Estimated by a model fitted to DFT

We ran ML-predicted DFT-HSE06 on the Pd–B complex (PdC–BC) in 4H-CSi and found that its pairing energy for B(C)′ + Pd(C)′ → (B(C)–Pd(C))′′ (isolated defects minus complex) is -0.08 eV.
When Fe on Ga's site next to Ni on Ga's site in wurtzite GaN (P63mc) is calculated with ML-predicted DFT-HSE06, the pairing energy for Fermi energy at mid-gap (isolated defects minus complex) is 0.03 eV.
We ran ML-DFT-HSE06 on the Li–Y complex (Li(i)–Y(Hf)) in monoclinic HfO2 (P2_1/c) and found that its pairing energy for Fermi energy at mid-gap (isolated defects minus complex) is 0.32 eV.
When the Ni–Ge complex (Ni(i)–Ge(C)) in diamond (C) is calculated with estimated DFT-HSE06, the pairing energy for Fermi energy at mid-gap (isolated defects minus complex) is 0.24 eV.
We ran ML-estimated DFT-HSE06 on F on O's site next to interstitial F in beta-Ga2O3 (C2/m) and found that its pairing energy for neutral pair from neutral constituents (isolated defects minus complex) is 3.97 eV.
When the In–Ti complex (In(i)–Ti(In)) in cubic In2O3 is calculated with ML-predicted DFT-HSE06, the pairing energy for Ti(In)^{•} + In(i)^{•••} → (Ti(In)–In(i))^{••••} (isolated defects minus complex) is -0.62 eV.
We ran ML-estimated DFT-HSE06 on the Zn–Si complex (ZnGe–SiGe) in diamond-cubic Ge (Fd-3m) and found that its pairing energy for Si(Ge)^{×} + Zn(Ge)′′ → (Si(Ge)–Zn(Ge))′′ (isolated defects minus complex) is -0.05 eV.
When W migration by the interstitial mechanism in Al2O3 (C2/m) (θ-phase, charge +4) is calculated with estimated DFT-HSE06, the migration barrier is 1.85 eV.
When the O–Mo complex (ON–MoAl) in wurtzite AlN is calculated with ML-predicted DFT-HSE06 (remark: shallow levels aren't counted), the (+/2+) double donor level above the valence band is 2.42 eV.
We ran ML-estimated DFT-HSE06 on N(i) migration in α-quartz GeO2 (q = +1) and found that its migration barrier is 1.57 eV.
When the vacancy–Ca complex (VP–CaGa) in cubic GaP is calculated with ML-DFT-HSE06, the pairing energy for Ca(Ga)′ + V(P)^{×} → (Ca(Ga)–V(P))′ (isolated defects minus complex) is 1.17 eV.
When the Mg–B complex (MgSi–BSi) in diamond cubic Si (Fd-3m) is calculated with estimated DFT-HSE06, the pairing energy for B(Si)′ + Mg(Si)^{×} → (B(Si)–Mg(Si))′ (isolated defects minus complex) is 0.51 eV.
We ran estimated DFT-HSE06 on the Cu–vacancy complex (Cu(i)–V(O)) in α-quartz O2Si (P3_221) and found that its pairing energy for V(O)^{••} + Cu(i)^{•} → (V(O)–Cu(i))^{•••} (isolated defects minus complex) is -1.45 eV.
When the Ta–Si complex (TaAl–SiAl) in zinc-blende AlAs is calculated with ML-estimated DFT-HSE06 (remark: shallow levels aren't counted), the (+/2+) double donor level above the valence band is 0.99 eV.
We ran ML-estimated DFT-r2SCAN on Ru(i) migration in anatase O2Ti (q = +1) and found that its migration barrier is 1.29 eV.
We ran ML-DFT-HSE06 on the Sb–Be complex (SbHf–BeHf) in ordered Hf0.5Zr0.5O2 (Pc) (an ordered alloy) and found that its pairing energy for neutral pair from neutral constituents (isolated defects minus complex) is 3.54 eV.